Surrogate-model predictions

- zinc-blende SiC, Ag on Si's site next to Al on Si's site: ML-HSE06 binding energy for all-neutral constituents 0.47 eV
- monoclinic HfO2, nearest-neighbour pair of the F-on-O substitution and C occupying one Hf site: ML-estimated HSE06 neutral binding energy 2.18 eV
- HfSiO4 (I41/amd), empty Si lattice site directly beside the C_Hf substitutional defect: surrogate HSE06 neutral complex dissociation energy 1.62 eV
- rutile GeO2, Ti_Ge-V_Ge pair: ML-predicted HSE06 (remark: shallow levels aren't counted) thermodynamic charge transition level (+1/0) from the valence band 0.01 eV
- fluorite CaF2, nearest-neighbor pair of an O_i interstitial and bromine on the fluorine site: ML-HSE06 binding energy associated with Br_F(+1) + O_i(+1) → Br_F–O_i(+2) 1.43 eV
- diamond cubic Si, nearest-neighbor pair of a V_Si vacancy and Mg substituting for Si: ML-estimated HSE06 binding energy evaluated at mid-gap 2.58 eV
- ZrO2 (P21/c), Zn hopping via vacancies, monoclinic, on Zr's site, paired with a vacancy of Zr, charge -6: surrogate r2SCAN rate-limiting migration barrier 2.11 eV
- bcc Ta, vacancy-assisted Sc on Ta sites (with V_Ta): ML-r2SCAN hopping barrier for long-range diffusion 0.89 eV
- crystalline InGaZnO4, with Ga and Zn ordered in rows, complex of substitutional tantalum on the indium sublattice and the zinc vacancy: ML-HSE06 (remark: shallow levels aren't counted) energy of the +3/+2 transition above the valence band top 0.36 eV
- cubic BN, Cu atom at an interstitial site in the 0 charge state: ML-HSE06 hopping barrier for long-range diffusion 0.58 eV
- alpha-quartz SiO2, complex of Li at an interstitial site and the O vacancy at nearest-neighbour separation: ML-estimated HSE06 binding energy of the +3 complex -1.63 eV
- β-Ga2O3, single N interstitial in the first coordination shell of one Zn atom in place of a host Ga atom: ML-HSE06 binding energy (positive if they attract) (Zn_Ga(-1) + N_i(-1) → Zn_Ga–N_i(-2)) -0.31 eV